formula	symmetry	system	functional	remark	result
Sr14HgCdO16	P4/mmm	Sc on Sr's site	an ML model of the study of a defect (r²SCAN, against HSE06's band edges, with one trapped carrier's self-interaction removed)	further charges may be stable	E_form (mid-gap Fermi level, growth conditions favoring the defect) 0.57 eV
Bi10Cr3O24	C2	P_Cr center, defect formation energy minimized over growth conditions	ML-r²SCAN with HSE06 band edges	further charges may be stable	defect formation energy at mid-gap 0.39 eV
RbAg2TaTe4	I-42m	vanadium substitutional on Ta, defect formation energy minimized over growth conditions	ML-r²SCAN with HSE06 band edges	further charges may be stable	defect formation energy at mid-gap 0.42 eV
barium calcium carbonate	Pmc2_1	V_Ba center, defect formation energy minimized over growth conditions	ML-r²SCAN with HSE06 band edges	further charges may be stable	defect formation energy at mid-gap -0.53 eV
BaLu2O4	Pnma	La_Ba center, defect formation energy minimized over growth conditions	ML-r²SCAN with HSE06 band edges	further charges may be stable	defect formation energy at mid-gap -1.46 eV
CsTa(PO4)2	P-3	V_O center, defect formation energy minimized over growth conditions	ML-r²SCAN with HSE06 band edges	further charges may be stable	defect formation energy at mid-gap 0.78 eV
dimagnesium tricarbide	C2/m	Al_C center, defect formation energy minimized over growth conditions	ML-r²SCAN with HSE06 band edges	further charges may be stable	defect formation energy at mid-gap 4.11 eV
Bi2Al4O9	Pbam	Nb_Al center, defect formation energy minimized over growth conditions	ML-r²SCAN with HSE06 band edges	further charges may be stable	defect formation energy at mid-gap 1.42 eV
MgPuS3	Pnma	Mg_i center, defect formation energy minimized over growth conditions	ML-r²SCAN with HSE06 band edges	further charges may be stable	defect formation energy at mid-gap 0.67 eV
magnesium metavanadate	C2/m	Ni_Mg center	an ML model of the study of a defect (r²SCAN, against HSE06's band edges)	further charges may be stable	E_form (mid-gap Fermi level, growth conditions favoring the defect) 0.28 eV
Co4SiO8	C2/m	F_O center, defect formation energy minimized over growth conditions	ML-r²SCAN with HSE06 band edges	further charges may be stable	defect formation energy at mid-gap 0.83 eV
Cs2Rb2PdTe2Cl2	Cmcm	interstitial H	an ML model of the study of a defect (r²SCAN+rVV10, against HSE06's band edges)	further charges may be stable	E_form (mid-gap Fermi level, growth conditions favoring the defect) 1.74 eV
Ra2SrPoO6	R-3	Po_i center, defect formation energy minimized over growth conditions	ML-r²SCAN with HSE06 band edges	further charges may be stable	defect formation energy at mid-gap 3.79 eV
Au8SnS6	Pna21	S vacancy, in the growth that favours it most	ML-r²SCAN+rVV10 with HSE06 band edges	further charges may be stable	defect formation energy at mid-gap 1.10 eV
Ga3AlP4	P-43m	Si_Al center	an ML model of the study of a defect (r²SCAN, against HSE06's band edges)	further charges may be stable	E_form (mid-gap Fermi level, growth conditions favoring the defect) 0.11 eV
LaY3O6	Ia-3	interstitial H	an ML model of the study of a defect (r²SCAN, against HSE06's band edges)	further charges may be stable	E_form (mid-gap Fermi level, growth conditions favoring the defect) 0.79 eV